The ML-estimated rigidity of Zr2Co3Sn2Ge2C has a value of 69 GPa. The ML-estimated rigidity of ZrClFe has a value of 34.8 GPa. The ML-estimated rigidity of AlMgLiP<sub>2</sub> has a value of 38.5 GPa.